Values estimated by a neural network for possibly hypothetical materials (not calculations).

Formula  Theory  Remark  Effective work function [eV]
interface between Mo3Al and a-Al2O3  ML-r2SCAN meta-GGA  a learned potential made the glass; this method failed a lab check  3.88
interface between AuCo and a-SiO2  ML-r2SCAN meta-GGA  a learned potential made the glass; this method failed a lab check  4.63
interface between WBa and a-HfO2  ML-r2SCAN meta-GGA  a learned potential made the glass; this method failed a lab check  3.29
interface between crystalline Ta3YN4 and a-HfO2  ML-r2SCAN meta-GGA  a learned potential made the glass; this method failed a lab check  3.72
interface between CrCd and a-HfO2  ML-r2SCAN meta-GGA  a learned potential made the glass; this method failed a lab check  3.78
interface between In3Ti and a-Al2O3  ML-r2SCAN meta-GGA  a learned potential made the glass; this method failed a lab check  4.05
interface between RhW and a-HfSiO4  ML-r2SCAN meta-GGA  a learned potential made the glass; this method failed a lab check  4.54
Ru3Fe on amorphous ZrO2  ML-r2SCAN meta-GGA  a learned potential made the glass; this method failed a lab check  4.47
TiCa on amorphous HfSiO4  ML-r2SCAN meta-GGA  a learned potential made the glass; this method failed a lab check  3.67
interface between crystalline Mo3VC4 and a-Al2O3, interfacial oxygen 4.5 nm⁻²  ML-r2SCAN meta-GGA  a learned potential made the glass; this method failed a lab check  4.44
interface between crystalline YTiN2 and a-HfO2, interfacial oxygen 4.5 nm⁻²  ML-r2SCAN meta-GGA  a learned potential made the glass; this method failed a lab check  4.17
interface between Ta3Mo and a-HfO2  ML-r2SCAN meta-GGA  a learned potential made the glass; this method failed a lab check  3.76
largely disordered Y3Al on amorphous ZrO2  ML-r2SCAN meta-GGA  a learned potential made the glass; this method failed a lab check  3.51
interface between largely disordered PtBa and a-HfO2, interfacial oxygen 7 nm⁻²  ML-r2SCAN meta-GGA  a learned potential made the glass; this method failed a lab check  3.94
interface between crystalline MoSiC2 and a-HfO2  ML-r2SCAN meta-GGA  a learned potential made the glass; this method failed a lab check  4.26
Zr3Y on amorphous ZrO2 with 2 O/nm² between them  ML-r2SCAN meta-GGA  a learned potential made the glass; this method failed a lab check  3.55
interface between crystalline Zr3SnC4 and a-HfO2  ML-r2SCAN meta-GGA  a learned potential made the glass; this method failed a lab check  4.12
interface between crystalline Mo3Ru and a-HfO2  ML-r2SCAN meta-GGA  a learned potential made the glass; this method failed a lab check  4.09
interface between largely disordered Zr3W and a-Al2O3, interfacial oxygen 2 nm⁻²  ML-r2SCAN meta-GGA  a learned potential made the glass; this method failed a lab check  3.62
interface between MoIn and a-HfO2  ML-r2SCAN meta-GGA  a learned potential made the glass; this method failed a lab check  3.99
interface between crystalline ZrTiC2 and a-HfO2  ML-r2SCAN meta-GGA  a learned potential made the glass; this method failed a lab check  4.67
interface between crystalline Pd3AlC4 and a-Al2O3  ML-r2SCAN meta-GGA  a learned potential made the glass; this method failed a lab check  4.20
interface between SiRu and a-HfSiO4  ML-r2SCAN meta-GGA  a learned potential made the glass; this method failed a lab check  4.50
interface between crystalline PdW and a-ZrO2  ML-r2SCAN meta-GGA  a learned potential made the glass; this method failed a lab check  4.18